README: all listed values are machine-learned estimates of what the stated method would give and should not be cited as calculations or measurements. Some random noise has been added.

Property: binding energy (positive if they attract) (between neutral defects); system: Pt on Ge's site next to Sr on Ge's site in diamond-cubic Ge (Fd-3m); ML-predicted HSE06 value: 1.70 eV.
ML-predicted HSE06 complex binding energy (energy released on pairing) for neutral defects for the Sb_Si–Cᵢ center in diamond cubic elemental silicon: 0.9 eV.
ML-predicted r2SCAN+rVV10 predicts the work of separation for an overlayer of In(101) on TaN-terminated Ta2N(-12-11) with 2.9 atoms of H per square nanometre at the buried interface (remark: this method has passed no lab check, and failed one on pairs that react) to be about 2.0 J/m2.
ML-predicted HSE06 puts the pairing energy for neutral defects (energy cost of separating the pair) for a pair made of a Na interstitial and substitutional P on the F site in cubic CaF2 at about 4.2 eV.
[ML-predicted r2SCAN] The work of separation (relaxed separated slabs minus the joined interface, per unit area, with the impurity on its preferred side) for the interface between Pd(111) and VB(111) containing Zr at a coverage of 0.38 ML (remark: not checked against measurements) is 3.0 J/m2.
Here the work of separation after relaxation for the Ir(001)/Y2O3(110) interface with P at an areal density of 13.9 nm^-2 (remark: not checked against measurements) is given by ML-predicted r2SCAN as 1.0 J/m2.
Within ML-predicted r2SCAN, the segregation energy (negative when the best interface site is more stable than a site inside the semiconductor) for substitutional Al on the Ge site located at the Ge(001)/LaSi (FeB type) boundary (remark: an idealized interface) comes to about -1.0 eV.
The ML-predicted r2SCAN interface segregation energy (referenced to the dopant inside the semiconductor, negative if the best interface site attracts it) for the H interstitial at the Si(111) face beneath a layer of Cr (remark: an idealized interface) is -1.16 eV.
The ML-predicted r2SCAN+rVV10 relaxed work of separation (impurity left on the energetically preferred surface) for the CuAu(101)/Cu2O(111) interface with 4.3e14 atoms/cm² of H (remark: this method failed a lab check: a work of adhesion's change between two substrates) is 1.4 J/m2.
With ML-predicted HSE06, the binding energy E_b (neutral defects, positive if bound) for a vacant S site paired with a Ca atom occupying a Mo lattice site in 2H-MoS2 (P63/mmc) is 2.04 eV.
The ML-predicted HSE06 functional places the association energy for neutral defects (> 0 is attractive) for interstitial Hf next to interstitial Ru in diamond cubic Si (Fd-3m) at 1.04 eV.
At the ML-predicted r2SCAN+rVV10 level, the relaxed work of separation for the interface between W(110) and tetragonal zirconia-type ZrO2(101) containing 1/3 ML of H (remark: this method failed a lab check: a work of adhesion's change between two substrates) is 1.25 J/m2.
[ML-predicted r2SCAN+rVV10] The work of separation after relaxation for Ca(111) on C-terminated WC(0001) with S at a coverage of 3/4 ML where the two meet (remark: this method has passed no lab check, and failed one on pairs that react) is about 2.5 J/m2.
The ML-predicted r2SCAN+rVV10 value of the relaxed adhesion energy (work per area to split the interface, minimized over which surface keeps the impurity) for K(110) on LaB6(111) with P at a coverage of 4.00 ML trapped beneath the film (remark: this method has passed no lab check, and failed one on pairs that react) is 1.0 J/m2.
Using ML-predicted HSE06, we find that the binding energy (positive if they attract) (between neutral defects) for As on F's site next to Br on F's site in CaF2 (Fm-3m) is 0.7 eV.
Question: For the Ni-Zr pair (Ni_i–Zr_i) in alpha-Al2O3 (R-3c, no. 167), what is the complex binding energy (neutral pair from neutral constituents, positive = bound) in ML-predicted HSE06? Answer: 1.8 eV.
